Machine-learning estimates for known or invented materials (not calculations)

| formula | symmetry | case | functional | median free path (heat carriers) [nm] |
|---|---|---|---|---|
| PO2F | Pnma | at 300 K | ML-r2SCAN+rVV10 | 6.8 |
| Gd2NiRuO6 | P21/c | at 300 K | ML-r2SCAN+U | 47 |
| O₃Rb₂Ti | Cmce | T = 300 K | ML-DFT (r2SCAN) | 5.8 |
| AgBaO₈W₂ | P1̄ | T = 300 K | ML-DFT (r2SCAN) | 11.3 |
| CaMgSi | Pnma | T = 300 K | ML-DFT (r2SCAN) | 25.0 |
| AsBeCaP | P2₁/m | T = 300 K | ML-r2SCAN+rVV10 | 34.2 |
| Bi₂CaO₆Re | R3 | T = 300 K | ML-r2SCAN+U | 20.4 |
| Mg5CoSe2S6 | P4/n | at 300 K | ML-DFT (r2SCAN) | 24.0 |